The numbers that follow are not calculations or measurements: all are machine-learned estimates of what the specified method would give. Some random noise has been added.

Estimated r2SCAN | the Ga_Ge substitutional defect where Y meets Ge(111) (remark: an idealized interface) | dopant segregation energy (positive if the dopant prefers the semiconductor interior to every interface site) | -0.6 eV
Using estimated r2SCAN, we find that the relaxed work of separation (cost per unit area of detaching the film, with the impurity on the more favourable face) for a film of Cu(111) on LiTaO3(10-10) (lithium niobate structure) with H at an areal density of 7.1 nm^-2 at the interface (remark: not checked against measurements) is about 0.2 J/m².
For vanadium on the Si sublattice directly beside C occupying one Si site in Si, the pair stabilization energy (energy saved by combining two neutral defects into a neutral complex) at the estimated HSE06 level of theory is about 1.4 eV.
For an interstitial Nb atom and an interstitial Fe atom on neighbouring sites in α-quartz SiO2, we find the estimated HSE06 binding energy (energy released when two neutral defects form a neutral pair) to be 2.6 eV.
The entry for one Nb atom in an interstitial position adjacent to the Mn-on-Hf substitution in hafnon, HfSiO4 records the estimated HSE06 binding energy (drop in energy from two distant neutral defects to one neutral pair) as 9.7 eV.
The relaxed separation work obtained with estimated r2SCAN+rVV10 for Cu(111)/Sr2TiO4(001) (K2NiF4 structure) with 12.0 atoms/nm² of F between film and substrate (remark: this method failed a lab check: a work of adhesion's change between two substrates) is 1.4 J/m².
